This document contains no calculations or measurements, only machine-learned estimates of what each named method would give. Some random noise has been added.

The segregation energy per atom (most stable interface position minus a position inside the semiconductor) for the Ti_i defect in the interfacial region of ErAs/Ge(110) (remark: an idealized interface), according to estimated r2SCAN, is -2.1 eV.
For the amorphous Y0.6B0.4O1.5/Si(001) interface with an extra H atom between lattice sites (remark: an idealized interface; a learned potential made the glass), estimated r2SCAN gives the dopant segregation energy (best interface site relative to the semiconductor interior, negative if the interface is preferred) as -0.78 eV.
Turning to a vacancy with two Al and one Se on neighbouring lattice sites in silicon (remark: all defects neutral), the estimated HSE06 total cluster binding energy amounts to 5.02 eV.
We consider the Ca2N (relaxed from COD 2200084)/Si(111) heterointerface hosting substitutional Bi (remark: an idealized interface), for which the estimated r2SCAN energy of segregation (dopant at the optimal interface site minus dopant in the semiconductor) is -1.8 eV.
